ML estimates for known or invented materials (not first-principles results).

When glassy Ga27.5Mg16.3Ti2.8O33.6N19.7 is calculated with ML-DFT-r2SCAN (remark: a learned potential made the glass), the formation energy is -1.83 eV per atom.
When amorphous Ta45Se45Sc10 oxide is calculated with ML-DFT-r2SCAN (remark: a learned potential made the glass), the formation energy is -2.38 eV per atom.
We ran ML-DFT-r2SCAN on glassy Ge20.6Ta9Y2.6O67.7 (remark: a learned potential made the glass) and found that its formation energy is -2.47 eV per atom.
When glassy GeAsTe (atomic ratio Ge:As:Te = 23:22:55) is calculated with ML-r2SCAN+D3 (remark: a learned potential made the glass), the formation energy is 0.09 eV per atom.
When glassy GeAsTeSe (atomic ratio Ge:As:Te:Se = 20:8:60:12) is calculated with ML-r2SCAN+D3 (remark: a learned potential made the glass), the formation energy is 0.05 eV per atom.
We ran ML-r2SCAN+D3 on glassy GeSiSe (atomic ratio Ge:Si:Se = 20:23:57) (remark: a learned potential made the glass) and found that its formation energy is -0.24 eV per atom.
When amorphous Ga33Ge17Te50 is calculated with ML-r2SCAN+D3 (remark: a learned potential made the glass), the formation energy is -0.19 eV per atom.
We ran ML-DFT-r2SCAN on glassy Al23.1Si11Y2.6La1.1O62.2 (remark: a learned potential made the glass) and found that its formation energy is -3.13 eV per atom.
We ran ML-DFT-r2SCAN on glassy Mg27.3Ga18.2O54.5 (remark: a learned potential made the glass) and found that its formation energy is -2.53 eV per atom.
We ran ML-r2SCAN+D3 on amorphous Ga22Se78 (remark: a learned potential made the glass) and found that its formation energy is -0.24 eV per atom.
When glassy SnSbTe (atomic ratio Sn:Sb:Te = 35:5:60) is calculated with ML-r2SCAN+D3 (remark: a learned potential made the glass), the formation energy is -0.09 eV per atom.
We ran ML-r2SCAN+D3 on amorphous Ge21Sb5Se74 (remark: a learned potential made the glass) and found that its formation energy is -0.12 eV per atom.
We ran ML-DFT-r2SCAN on amorphous Al53Se39Ti8 oxynitride with 7% N (remark: a learned potential made the glass) and found that its formation energy is -2.42 eV per atom.
When glassy Ta15.1Si9.6Al5.5Y4.1O54.5N11.2 is calculated with ML-DFT-r2SCAN (remark: a learned potential made the glass), the formation energy is -2.71 eV per atom.
We ran ML-DFT-r2SCAN on glassy Si28.4Al5.5Ta3O44.2N18.9 (remark: a learned potential made the glass) and found that its formation energy is -2.28 eV per atom.
We ran ML-DFT-r2SCAN on amorphous Si50Sc33Mg9Ti8 oxynitride with 31% N (remark: a learned potential made the glass) and found that its formation energy is -2.56 eV per atom.
We ran ML-r2SCAN+D3 on amorphous As52Sb8Te40 (remark: a learned potential made the glass) and found that its formation energy is 0.11 eV per atom.
When glassy La17.3Si12.4Al7.9O62.5 is calculated with ML-DFT-r2SCAN (remark: a learned potential made the glass), the formation energy is -3.39 eV per atom.
When glassy Al21Si11.6Ta4.9O53.8N8.8 is calculated with ML-DFT-r2SCAN (remark: a learned potential made the glass), the formation energy is -2.73 eV per atom.
We ran ML-r2SCAN+D3 on glassy SnSiAsTe (atomic ratio Sn:Si:As:Te = 15:10:21:54) (remark: a learned potential made the glass) and found that its formation energy is 0.00 eV per atom.
When glassy AsSbS (atomic ratio As:Sb:S = 40:18:42) is calculated with ML-r2SCAN+D3 (remark: a learned potential made the glass), the formation energy is -0.04 eV per atom.
We ran ML-DFT-r2SCAN on amorphous Sb93Al7 oxide (remark: a learned potential made the glass) and found that its formation energy is -1.84 eV per atom.
When glassy GaSiSeS (atomic ratio Ga:Si:Se:S = 14:7:11:68) is calculated with ML-r2SCAN+D3 (remark: a learned potential made the glass), the formation energy is -0.27 eV per atom.
We ran ML-DFT-r2SCAN on amorphous La71Si16Al13 oxynitride with 20% N (remark: a learned potential made the glass) and found that its formation energy is -2.99 eV per atom.
When amorphous Si52Ta34Mg14 oxide is calculated with ML-DFT-r2SCAN (remark: a learned potential made the glass), the formation energy is -2.93 eV per atom.
We ran ML-DFT-r2SCAN on amorphous Si51La33Al16 oxide (remark: a learned potential made the glass) and found that its formation energy is -3.25 eV per atom.
We ran ML-r2SCAN+D3 on glassy AsS (atomic ratio As:S = 54:46) (remark: a learned potential made the glass) and found that its formation energy is -0.01 eV per atom.
When amorphous Si56Al37Ti7 oxide is calculated with ML-DFT-r2SCAN (remark: a learned potential made the glass), the formation energy is -2.99 eV per atom.
We ran ML-r2SCAN+D3 on glassy GeSiSbTeSe (atomic ratio Ge:Si:Sb:Te:Se = 44:7:1:8:40) (remark: a learned potential made the glass) and found that its formation energy is -0.10 eV per atom.
We ran ML-DFT-r2SCAN on glassy Ta14.8La11.8Si4.6Ti1.6O67.2 (remark: a learned potential made the glass) and found that its formation energy is -3.25 eV per atom.
When amorphous Ge23Al7Sb5S53As12 is calculated with ML-r2SCAN+D3 (remark: a learned potential made the glass), the formation energy is -0.32 eV per atom.
When glassy SbTeS (atomic ratio Sb:Te:S = 17:12:71) is calculated with ML-r2SCAN+D3 (remark: a learned potential made the glass), the formation energy is -0.01 eV per atom.